Machine-learning estimates for real and hypothetical materials (not simulated directly):

At the ML-r2SCAN+SOC level, Na14P2O3N6 [P-3] shows an energy separation of the spin-split conduction bands of 0.0 meV.

At the ML-r2SCAN+SOC level, C3H2F2O3 [P21/c, No. 14] shows an energy separation of the spin-split conduction bands of 0.0 meV.

According to ML-r2SCAN+SOC, Sr2CaZnTe4 [P2/m, No. 10] has an energy separation of the spin-split conduction bands of 0.0 meV.

At the ML-r2SCAN+SOC level, RaGd3HfAs2O11 [I-4m2, No. 119] shows an energy separation of the spin-split conduction bands of 0.0 meV.

According to ML-r2SCAN+SOC, ZrSn3F10 [Cmcm, No. 63] has an energy separation of the spin-split conduction bands of 0.0 meV.

According to ML-r2SCAN+SOC, NaMnTl4Zn3Rh3F24 [P-1, No. 2] has an energy separation of the spin-split conduction bands of 0.0 meV.

According to ML-r2SCAN+SOC, ordered KBr0.8Cl0.2 [Immm, No. 71] has an energy separation of the spin-split conduction bands of 0.0 meV.

At the ML-r2SCAN+SOC level, K2Mg3H8 [C2/m] shows an energy separation of the spin-split conduction bands of 0.0 meV.